| crystal | space group | functional | permittivity at 633 nm (ε1) |
|---|---|---|---|
| monoclinic ZrPdSb₂ | C2 | ML-r2SCAN+rVV10 | 2.2 |